Properties predicted by machine learning (not calculations).

compound	symmetry	theory	plasma energy ħω_p [eV]
Ga₃HfPt₄Sr₂	P4̄m2, #115	ML-DFT (r2SCAN)	3.22